Estimates for ideal, clean interfaces

Task: estimate the ML-predicted r²SCAN+rVV10 result for a film of orthorhombic CaAg (010) on monoclinic AlNbO4 (110) (remark: this method failed a lab check: work of separation).
Answer: work of interfacial separation 1.36 J/m2

Task: estimate the ML-predicted r²SCAN+rVV10 result for a film of orthorhombic ZrPtGe (001) on tetragonal TiAl (001).
Answer: work of interfacial separation 4.37 J/m2

Task: estimate the ML-predicted r²SCAN+rVV10 result for the Hf (0001)–Ti-terminated Ti2AlN (0001) (211 MAX type) interface (remark: this method has passed no lab check, and failed one on pairs that react).
Answer: work of separation (WoS) 4.43 J/m2

Task: estimate the ML-predicted r²SCAN+rVV10 result for a film of cubic Ir (111) on cubic YB12 (111).
Answer: work of interfacial separation 5.79 J/m2

Q: What does ML-predicted r²SCAN+rVV10 give for P-3m1 Sc2C(01-11) on Fd-3m YPt2(111)?
A: The work of interfacial separation is 3.01 J/m2.

Q: What does ML-predicted r²SCAN+rVV10 give for a film of L12 VRh3 (100) on orthorhombic YSi (001)?
A: The work of interfacial separation is 3.66 J/m2.

Q: What does ML-predicted r²SCAN+rVV10 give for Pm-3m Ni3Si(100) on Im-3m W(100)?
A: The work of interfacial separation is 5.43 J/m2.

Task: estimate the ML-predicted r²SCAN+rVV10 result for a film of hexagonal Mg (10-10) on scheelite CaWO4 (101) (remark: this method failed a lab check: work of separation).
Answer: work of interfacial separation 0.66 J/m2

Q: What does ML-predicted r²SCAN+rVV10 give for Pbca HfO2(010) on R-3c Cr2O3(01-12)?
A: The work of interfacial separation is 3.08 J/m2.

Q: What does ML-predicted r²SCAN+rVV10 give for a film of cubic BaZrO3 (100) on cubic PbS (100)?
A: The work of interfacial separation is 1.28 J/m2.

Task: estimate the ML-predicted r²SCAN+rVV10 result for Pnma Nb2C(011) on Pnma Cr3C2(100).
Answer: work of interfacial separation 4.48 J/m2

Task: estimate the ML-predicted r²SCAN+rVV10 result for a film of orthorhombic YAlO3 (110) on hexagonal BeO (10-10).
Answer: work of interfacial separation 1.4 J/m2

Q: What does ML-predicted r²SCAN+rVV10 give for Pm-3m YbHg(100) on R-3m NaInSe2(10-14) (remark: this method failed a lab check: work of separation)?
A: The work of interfacial separation is 1.88 J/m2.

Q: What does ML-predicted r²SCAN+rVV10 give for a film of cubic ScB12 (110) on η′-Cu6Sn5 (001)?
A: The work of interfacial separation is 2.42 J/m2.

Q: What does ML-predicted r²SCAN+rVV10 give for a film of hexagonal Sc5Ge3 (0001) on hexagonal Hf5Si3 (0001)?
A: The work of interfacial separation is 3.87 J/m2.

Q: What does ML-predicted r²SCAN+rVV10 give for P63/mmc Hf(0001) on Pm-3m VRh3(100)?
A: The work of interfacial separation is 5.71 J/m2.

Task: estimate the ML-predicted r²SCAN+rVV10 result for Fm-3m ThP(100) on Pm-3m NiAl(110).
Answer: work of interfacial separation 2 J/m2

Q: What does ML-predicted r²SCAN+rVV10 give for Pm-3m LaZn(111) on Pm-3m VIr3(111)?
A: The work of interfacial separation is 3.46 J/m2.

Q: What does ML-predicted r²SCAN+rVV10 give for Pm-3m LuPd(111) on Pm-3m CuAu3(111)?
A: The work of interfacial separation is 3.2 J/m2.

Q: What does ML-predicted r²SCAN+rVV10 give for K(110) on Y-ended YB2(11−21) (aluminium diboride structure) (remark: this method has passed no lab check, and failed one on pairs that react)?
A: The work of separation (WoS) is 0.58 J/m2.

Task: estimate the ML-predicted r²SCAN+rVV10 result for P-3m1 NiTe2(0001) on Pm-3n V3Si(110).
Answer: work of interfacial separation 3.05 J/m2

Q: What does ML-predicted r²SCAN+rVV10 give for a film of fcc Pt (100) on bcc Cr (100)?
A: The work of interfacial separation is 4.99 J/m2.

Task: estimate the ML-predicted r²SCAN+rVV10 result for a film of cubic GaN (111)B on hexagonal WS2 (0001).
Answer: work of interfacial separation 0.47 J/m2

Q: What does ML-predicted r²SCAN+rVV10 give for Fd-3m Ti2C(100) on Pm-3m TiRe(100)?
A: The work of interfacial separation is 6.61 J/m2.